ML estimates (not first-principles results)

| formula | space group | case | theory | result |
|---|---|---|---|---|
| Zr5Sn4 | P2_1/c, no. 14 | (10-1) face | ML-DFT-r2SCAN | adsorption energy of CO by r2SCAN -2.73 eV |
| CeNbSi3 | Cmcm | (010) surface | ML-RPBE | adsorption energy of C by RPBE 2.41 eV |
| Sc6Al3Fe3Cu2 | P4/nmm, no. 129 | (001) face | an ML model of the study of adsorption in HSE06 (starting from r²SCAN's structures) | adsorption energy of CO by HSE06 -2.76 eV |
| Mg2Au4Al3 | Cmce | (001) surface | an ML model of the study of adsorption in HSE06+D4 (starting from r²SCAN's structures) | adsorption energy of H by HSE06+D4 -0.25 eV |
| Y4Ge3 | I-43d | (100) surface | an ML model of the study of adsorption in HSE06 (starting from r²SCAN's structures) | adsorption energy of OH by HSE06 -2.48 eV |
| Ru3Cu4Si4 | Immm, no. 71 | (121) face | an ML model of the study of adsorption in HSE06+D4 (starting from r²SCAN's structures) | adsorption energy of C by HSE06+D4 2.66 eV |
| MnAg4Al3 | R-3m, no. 166 | (01-18) face | an ML model of the study of adsorption in HSE06+D4 (starting from r²SCAN's structures) | adsorption energy of CO by HSE06+D4 -0.83 eV |
| Ba3Ir2Zn4 | P-6 | (10-10) surface | ML-RPBE | adsorption energy of H by RPBE -0.38 eV |
| La2GeS5 | P6/m | (32-50) surface | an ML model of the study of adsorption in HSE06+D4 (starting from r²SCAN's structures) | adsorption energy of OH by HSE06+D4 0.39 eV |
| bismuth disulfide | C2/m, no. 12 | (001) face | ML-RPBE | adsorption energy of C by RPBE 4.35 eV |
| ZrPdSi | Pnma | (210) surface | ML-DFT-r2SCAN | adsorption energy of OH by r2SCAN -1.58 eV |
| K3Se | Cmcm | (001) surface | ML-RPBE | adsorption energy of H by RPBE -0.10 eV |
| ScPt12Sn3 | P4/mmm | (104) surface | an ML model of the study of adsorption in HSE06+D4 (starting from r²SCAN's structures) | adsorption energy of H by HSE06+D4 -0.96 eV |
| Ti2CN | R-3m, no. 166 | (10-11) face | ML-DFT-r2SCAN | adsorption energy of O by r2SCAN -1.54 eV |
| NbRu3 | P-6m2 | (0001) surface | an ML model of the study of adsorption in HSE06 (starting from r²SCAN+rVV10's structures) | adsorption energy of H by HSE06 -0.83 eV |
| Ca3Sc10Pd16 | P3m1, no. 156 | (01-13) face | ML-RPBE | adsorption energy of N by RPBE -1.12 eV |
| Ni2ZrSn | Fm-3m | (110) surface | ML-DFT-r2SCAN | adsorption energy of NH3 by r2SCAN -1.11 eV |
| CoAuSe2 | R-3m, no. 166 | (12-32) face | ML-RPBE | adsorption energy of H by RPBE 0.15 eV |
| CoB | Pm-3m | (100) surface | an ML model of the study of adsorption in HSE06 (starting from r²SCAN's structures) | adsorption energy of H by HSE06 -0.59 eV |
| Ta3W2Sb | P4/nmm, no. 129 | (001) face | ML-RPBE | adsorption energy of H by RPBE 0.35 eV |
| LiCdInP2 | P-4m2, no. 115 | (110) face | an ML model of the study of adsorption in HSE06+D4 (starting from r²SCAN's structures) | adsorption energy of S by HSE06+D4 -0.57 eV |
| Co3MgGe2 | Ibam, no. 72 | (010) face | ML-DFT-r2SCAN | adsorption energy of CO by r2SCAN -1.55 eV |
| fcc gallium | - | (111) face | ML-RPBE | adsorption energy of H by RPBE 0.45 eV |
| Ti2Co5Al3 | R-3m | (02-21) surface | ML-RPBE | adsorption energy of H by RPBE -0.73 eV |